Neither calculated nor measured, every value below is a machine-learned model's estimate of what the named method would find. Some random noise has been added.

ML-predicted HSE06 binding energy of the complex for neutral pair from neutral constituents (positive = bound) for Al on Ge's site next to Fe on Ge's site in zinc-blende SiGe (F-43m, an ordered alloy): 0.4 eV.
The ML-predicted r²SCAN data give the segregation energy per dopant atom for interstitial O at the junction of amorphous ScTaO4 and SiGe (100) (remark: an idealized interface; a learned potential made the glass) as about -0.7 eV.
In the case of interstitial Zr neighboring interstitial Ru ($\mathrm{Zr_{i}}$–$\mathrm{Ru_{i}}$) in zinc telluride (ZnTe), the binding energy (neutral defects, isolated defects minus complex) from ML-predicted HSE06 is about 2.3 eV.
Applied to interstitial vanadium at the Ge (100) face beneath a layer of W (bcc) (remark: an idealized interface), ML-predicted r²SCAN gives the bulk-to-interface transfer energy (dopant energy at the best interface site minus that in the semiconductor) as -2.8 eV.
For a F–Ta defect pair (F(O)–Ta(i)) in antiferrodistortive SrTiO3, the association energy for neutral pair from neutral constituents (positive = bound) expected from ML-predicted HSE06 is -0.25 eV.
Modelling the TiRh3/Si (100) heterointerface hosting C on a host lattice site (remark: an idealized interface) with ML-predicted r²SCAN, one finds that the solute segregation energy (energy with the dopant at its preferred interface site less that with it in the semiconductor) is -0.4 eV.
For one Zn atom in an interstitial position in the interfacial region of NbAu2/Si (111) (remark: an idealized interface), the segregation energy (dopant energy at the best interface site minus that inside the semiconductor) at the ML-predicted r²SCAN level of theory is -2.2 eV.
For the film-substrate work of separation (including relaxation, with the impurity remaining on the surface where it is more stable) of an overlayer of Ag (111) on B-terminated VB2 (0001) with 7.4e14 C atoms per square centimetre at the buried interface (remark: this method has passed no lab check, and failed one on pairs that react), ML-predicted r2SCAN+rVV10 yields 0.93 J/m2.
